These calculated values have been blurred a little, so none is exact.

Question: For the Si0.5Ge0.5/Ge(001) heterointerface (remark: the alloy is an ordered stand-in), what is the conduction band offset (Si0.5Ge0.5 less Ge) in approximate HSE06 hybrid DFT? Answer: about -0.21 eV.
[approximate HSE06 hybrid DFT] The migration barrier (within the (0 0 1) plane) for diffusion of interstitial Cl in WS2 (P63/mmc, bulk 2H, singly positive) is about 0.51 eV.
Property: upper bound on the migration barrier (within the (1 0 0) plane); system: diffusion of interstitial Ti in Ga2O3 (C2/m, β-phase, doubly positive) (remark: In r2SCAN a form with the displaced host atom further from the guest, or the host further rearranged, lies up to 0.2 eV below the lowest compact form; In r2SCAN, at the highest saddle, a mostly filled level lies 0.21 eV above the host's conduction edge, so with that method's gap the defect may not hold this charge there; The program warned of excitonic_instability at the lowest form or on the highest hop, so an electronic state may not be the lowest; At the highest saddle the closed shell isn't the lowest electronic state); approximate r2SCAN meta-GGA value: about 1.4 eV.
Q: What is the approximate r2SCAN meta-GGA segregation energy (from the interior of GaN) for Cd in place of Al or Ga at the interface of AlN on GaN(0001) (2.85×10¹⁴ per cm²)? A: -0.1 eV.
Here the conduction band offset (Ge less Si) for the Ge/Si(001) interface is given by approximate r2SCAN meta-GGA as about 0.4 eV.
Note that the approximate r²SCAN+rVV10 with HSE06 band edges conduction offset (film less substrate) for rhombohedral RbIO3(11-20) with a cubic AlP(110) overlayer is 0.4 eV.
Within approximate HSE06 hybrid DFT, the binding energy (positive if they attract) (between neutral defects) for the O_P–Va_Ga complex in cubic GaP (remark: v_Ga can rearrange into a lower defect) comes to about 2.9 eV.
Q: What is the approximate HSE06 (Ansatz, on a learned potential's structure, coarse mesh) segregation energy per defect for Mo Σ5(210) GB (×2 cell) + O_i (site 1) + S_i (site 2) + Mo vacancy (loose site)? A: about -2.37 eV.
The approximate r2SCAN meta-GGA value of the transition level above valence band (+1/0) for N on P's site next to O on P's site in zinc-blende GaP (F-43m) is about 1.0 eV.
Note that the approximate HSE06 hybrid DFT transition level above valence band (+3/+1) for the La_Zr–N_O complex in zircon-type ZrSiO4 (remark: La_Zr–N_O(+3) may not be converged; the host may rearrange around La_Zr–N_O(+3)) is about 1.09 eV.
